Task: estimate the ML-r²SCAN+rVV10 result for amorphous Au71Mg10Zr10P9 oxide (remark: a learned potential made the glass).
Answer: elastic modulus 60 GPa

Q: What does ML-r2SCAN give for amorphous Ni61Zr39 (remark: a learned potential made the glass; the modulus is about 15% above a fully relaxed glass's)?
A: The elastic modulus is 98 GPa.

Q: What does ML-r²SCAN+rVV10 give for amorphous B59N24Si17 (2.821 g/cc) (remark: a learned potential made the glass)?
A: The elastic modulus is 313 GPa.

Task: estimate the ML-r²SCAN+rVV10 result for amorphous B47Al22Si22Ge9 oxide (remark: a learned potential made the glass).
Answer: elastic modulus 47.6 GPa

Q: What does ML-r²SCAN+rVV10 give for amorphous 87.7SnO2–7Ga2O3–5.3BaO (mol%) (remark: a learned potential made the glass)?
A: The elastic modulus is 121 GPa.

Q: What does ML-r²SCAN+rVV10 give for amorphous 37.1Ta2O5–24.2Nb2O5–38.7GeO2 (mol%) (remark: a learned potential made the glass)?
A: The elastic modulus is 74 GPa.

Q: What does ML-r²SCAN+rVV10 give for amorphous Zn37Si35Ge28 oxide (remark: a learned potential made the glass)?
A: The elastic modulus is 66 GPa.

Task: estimate the ML-r²SCAN+rVV10 result for amorphous 59.2SiO2–18.3Al2O3–22.5ZrO2 (mol%) (remark: a learned potential made the glass).
Answer: elastic modulus 88 GPa

Q: What does ML-r²SCAN+rVV10 give for amorphous P48In36Ga16 oxide (remark: a learned potential made the glass)?
A: The elastic modulus is 70 GPa.

Task: estimate the ML-r²SCAN+rVV10 result for amorphous Zr0.85Al0.15O1.598N0.218 (remark: a learned potential made the glass).
Answer: elastic modulus 145 GPa

Q: What does ML-r²SCAN+rVV10 give for amorphous 23.5In2O3–39.5SnO2–37ZnO (mol%) (remark: a learned potential made the glass)?
A: The elastic modulus is 111 GPa.

Q: What does ML-r²SCAN+rVV10 give for amorphous Pb16In12Bi72 (remark: a learned potential made the glass)?
A: The elastic modulus is 28.5 GPa.

Q: What does ML-r2SCAN give for amorphous Zr68Ca14Al13P5 (remark: a learned potential made the glass; the modulus is about 15% above a fully relaxed glass's)?
A: The elastic modulus is 65 GPa.

Task: estimate the ML-r²SCAN+rVV10 result for amorphous In57Al28Ge15 oxide (remark: a learned potential made the glass).
Answer: elastic modulus 110 GPa

Q: What does ML-r2SCAN give for amorphous Cu55Ca35B10 (remark: a learned potential made the glass; the modulus is about 15% above a fully relaxed glass's)?
A: The elastic modulus is 40.9 GPa.

Task: estimate the ML-r²SCAN+rVV10 result for non-crystalline Si23.9W11.8O27N37.3 (remark: a learned potential made the glass).
Answer: elastic modulus 147 GPa